ML estimates for real and hypothetical materials.

When the CuAlSeS(010) surface (Cc, monoclinic) (from the bulk band edges) is calculated with ML-r2SCAN+rVV10, the valence band maximum below the vacuum level is 5.53 eV. We ran ML-DFT (r2SCAN) on Ca2SiO4 (Pnma) and found that its direction-averaged coefficient of linear thermal expansion (CLTE) at room temperature is 7.9 10⁻⁶/K. When Na21Sc2Br17Cl7 (C2, monoclinic) is calculated with ML-r2SCAN+rVV10, the m_h is 13.7 m_e. When the TiPt8–Si(001) interface, with interfacial Zr is calculated with ML-r2SCAN with HSE06 band edges (remark: this method failed a lab check), the n-type Schottky barrier height is 0.59 eV. We ran ML-DFT (r2SCAN) on the zirconium rhodium arsenide ZrRh3As2 (C2/m, monoclinic) and found that its ħω_p is 2.07 eV. We ran ML-r2SCAN+rVV10 with HSE06 band edges on an Ir(111) coating on GaN(10−10) (wurtzite structure) and found that its n-type Schottky barrier height is 1.67 eV. We ran ML-r2SCAN+D3 on amorphous Sb28Ga16Cd56 (remark: a learned potential made the glass) and found that its predicted E_g (without band tails) is 1.61 eV. We ran ML-DFT (r2SCAN) on Li2Ta2O3F6 (P2_12_12_1, orthorhombic) and found that its electron effective mass is 10.1 m_e. When a (0001) slab of cesium zinc iodide CsZn3I7 (P3m1, trigonal) is calculated with ML-r2SCAN+rVV10, the E_surf is 0.14 J m⁻². When the iron selenide Fe2Se3 (Cmc2_1, orthorhombic) is calculated with ML-r2SCAN+U+rVV10 and HSE06, the ε_inf is 8.3. When a (11-20) slab of cesium indium gallium oxide Cs2InGaO4 (P-3m1, trigonal) is calculated with ML-DFT (r2SCAN), the E_surf is 0.38 J m⁻². When the calcium magnesium telluride CaMg3Te4 (Pm-3m, cubic) is calculated with ML-r2SCAN+rVV10, the predicted band gap is 0.95 eV. When Re(0001) on YVO4(100) (zircon structure) is calculated with ML-r2SCAN+rVV10 with HSE06 band edges, the n-type Schottky barrier height is 0.46 eV. We ran ML-r2SCAN+rVV10 on a-Si0.66Ti0.19P0.15O2.075 (remark: a learned potential made the glass) and found that its energy of formation ΔE_f is -2.92 eV/atom. When a (201) slab of indium ruthenium boride InRuB2 (Pnma, orthorhombic) is calculated with ML-DFT (r2SCAN), the E_surf is 1.30 J m⁻². When the strontium calcium dysprosium sulfide SrCaDy4S8 (Cm, monoclinic) is calculated with ML-hybrid DFT (HSE06), the static ε_r is 16.1. When Al0.0625Ga0.9375As/Zn0.375Cd0.625S on GaAs(001) is calculated with ML-HSE06 + spin-orbit coupling (remark: this method failed a lab check), the valence band offset E_v(first layer) − E_v(second layer) is 1.44 eV. When Fe and Si on each other's sites in calcium iron silicide CaFeSi (P4/nmm, tetragonal) (charge: 0) is calculated with ML-r2SCAN+rVV10, the ΔE for site exchange of a nearby atom pair is 2.79 eV. We ran ML-HSE06 + spin-orbit coupling on In0.8125Al0.1875As0.625P0.375/In0.0625Al0.9375Sb on InAs(110) (remark: this method failed a lab check) and found that its valence band offset E_v(first layer) − E_v(second layer) is -0.48 eV. We ran ML-r2SCAN+rVV10 on a-B0.61Zr0.17Mg0.13Si0.09O1.565 (remark: a learned potential made the glass) and found that its mass density is 2.85 g/cc. When a (102) slab of magnesium zirconium silicide MgZr2Si3 (Pnma, orthorhombic) is calculated with an ML model of the study of adsorption in HSE06 (starting from r2SCAN's structures), the CO adsorption energy (HSE06) is -1.34 eV. When the point defect Mn_Se in Cu3Ga3Te4Se2 (C2, monoclinic) (under the most favorable growth conditions for the defect) is calculated with ML-r2SCAN+rVV10 with HSE06 band edges (remark: further charges may be stable), the defect formation energy E^f for a mid-gap Fermi level is 1.57 eV. When the Ge/Al0.5625Ga0.4375As0.6875P0.125Sb0.1875 heterojunction, (110) orientation, at the in-plane lattice constant of Si is calculated with ML-HSE06 + spin-orbit coupling (remark: this method failed a lab check), the valence band offset E_v(first layer) − E_v(second layer) is 0.67 eV. We ran ML-hybrid DFT (HSE06) on RaBiO2Br (Cmcm) and found that its predicted band gap is 4.15 eV. When a NiAl(110) coating on Mo5Si3(101) (W5Si3 structure) is calculated with ML-r2SCAN+rVV10 (remark: this method failed a lab check), the work of separation W_sep is 3.51 J m⁻². When the ZnxCd1−xSe (x = 0.3125)/In0.875Al0.125As0.25P0.75 heterojunction, (110) orientation, at the in-plane lattice constant of InP is calculated with ML-HSE06 + spin-orbit coupling (remark: this method failed a lab check), the valence band offset E_v(first layer) − E_v(second layer) is -0.43 eV. When a-Si0.69Sr0.31O1.69 is calculated with an ML model of a learned potential, the mass density is 3.01 g/cc. When the Ti4C3N(001) surface (I4/mmm, tetragonal) is calculated with ML-DFT (r2SCAN), the E_surf is 1.68 J m⁻². We ran ML-DFT (r2SCAN) on the Mn-Fe-Pd compound Mn6Fe4Pd15 (R-3, rhombohedral) and found that its heat of formation is -0.30 eV/atom. We ran ML-r2SCAN+rVV10 on a rock-salt NbN(100)/face-centered cubic Al(111) junction (remark: this method failed a lab check) and found that its work of separation W_sep is 1.71 J m⁻². We ran ML-DFT (r2SCAN) on the potassium lithium platinum oxide KLi6PtO6 (R-3m, rhombohedral) and found that its G-modulus is 47.6 GPa. When monolayer SnSe2/Pt(110) is calculated with ML-r2SCAN+rVV10, the unrelaxed work of adhesion is 2.59 J m⁻².